Machine-learning estimates, not calculations

Formula	Functional	Remark	W_sep [J/m^2]
NbSe3(10-1) [P2_1/m]/PtSi(100) [Pnma]	ML-estimated r²SCAN+rVV10	-	0.7
Fm-3m Pt(111) on Pnma SrZnO2(100)	ML-estimated r²SCAN+rVV10	this method failed a lab check: work of separation	1.2
ZnO(11-20) [P6_3mc]/Ar(110) [Fm-3m]	ML-estimated r²SCAN+rVV10	-	0.2
Ni(111) on top of WO2(111)	ML-estimated r²SCAN+rVV10	this method has passed no lab check, and failed one on pairs that react	2.2
BaNbO3(100) [Pm-3m]/Al(111) [Fm-3m]	ML-estimated r²SCAN+rVV10	-	1.5
Ni(001) on top of MoSi2(101)	ML-estimated r²SCAN+rVV10	this method has passed no lab check, and failed one on pairs that react	4.4
Sr3P2O8(0001) [R-3m]/BaSi2O5(100) [Pnma]	ML-estimated r²SCAN+rVV10	-	0.8
P6/mmm FeSn(0001) on P4/nmm SnO(001)	ML-estimated r²SCAN+rVV10	this method failed a lab check: work of separation	1.2
SrMoO4(001) [I4_1/a]/SrTiO3(100) [Pm-3m]	ML-estimated r²SCAN+rVV10	-	1.3
Ge(100) [Fd-3m]/BaSe(100) [Fm-3m]	ML-estimated r²SCAN+rVV10	-	0.6
Ru(0001) [P6_3/mmc]/VH2(111) [Fm-3m]	ML-estimated r²SCAN+rVV10	-	3.7
HfGeTe4(010) [Cmc2_1]/InGaP2(100) [P-4m2] [zincblende (110)]	ML-estimated r²SCAN+rVV10	-	0.4